As discussed, the ML-estimated a lattice parameter of Cu2.02Zn0.91Sn1.04S2.93Se1.07 (I-4, no. 82) is 5.50 Å.